Machine-learning estimates, not calculations

| formula | theory | remark | ideal work of separation [J m⁻²] |
|---|---|---|---|
| tetragonal silver gallium sulfide (110)/rhombohedral RbTmO2(10-11) stack | estimated r²SCAN+rVV10 | - | 0.83 |
| tetragonal CuAu(001)/orthorhombic aluminum tantalate (010) stack | estimated r²SCAN+rVV10 | this method failed a lab check: work of separation | 1.37 |